ML-DFT-r2SCAN gives Ba2SrLaO4 (space group P2/m) a longitudinal elastic wave velocity (vl) of 5.08 km/s. ML-DFT-r2SCAN gives AuW6Ge5 (space group Immm) a longitudinal elastic wave velocity (vl) of 4.87 km/s. ML-r2SCAN+rVV10 predicts that CsBi (space group Cmm2) has a longitudinal elastic wave velocity (vl) of 2.07 km/s. ML-r2SCAN+rVV10 gives K4Rb6Pr5I10Cl15 (space group R3m) a longitudinal elastic wave velocity (vl) of 2.69 km/s. ML-r2SCAN+rVV10 gives C14H18Br2O2Sn (space group P-1) a longitudinal elastic wave velocity (vl) of 2.89 km/s. ML-r2SCAN+rVV10 gives Rb3BAs2 (space group C2/c) a longitudinal elastic wave velocity (vl) of 2.92 km/s. ML-DFT-r2SCAN predicts that ScPdAgV (space group F-43m) has a longitudinal elastic wave velocity (vl) of 4.60 km/s. ML-DFT-r2SCAN gives TiIr3In2 (space group P4/mmm) a longitudinal elastic wave velocity (vl) of 4.60 km/s. ML-DFT-r2SCAN predicts that La4Ni2InAl4 (space group C2/m) has a longitudinal elastic wave velocity (vl) of 4.17 km/s. ML-DFT-r2SCAN gives CsBC3IF9 (space group P2_13) a longitudinal elastic wave velocity (vl) of 2.07 km/s. ML-DFT-r2SCAN predicts that GdNi3In6 (space group Pmmn) has a longitudinal elastic wave velocity (vl) of 4.18 km/s. ML-r2SCAN+U gives Fe2SO6 (space group P4_2/mnm) a longitudinal elastic wave velocity (vl) of 8.70 km/s. ML-DFT-r2SCAN gives Ag2MgAu2In3 (space group Cmm2) a longitudinal elastic wave velocity (vl) of 3.33 km/s. ML-DFT-r2SCAN predicts that FePtSi (space group Pnma) has a longitudinal elastic wave velocity (vl) of 4.78 km/s. ML-r2SCAN+rVV10 gives C10H8ClMnN3O2 (space group P-1) a longitudinal elastic wave velocity (vl) of 3.74 km/s. ML-DFT-r2SCAN predicts that MgCrO4 (space group Cmcm) has a longitudinal elastic wave velocity (vl) of 6.51 km/s.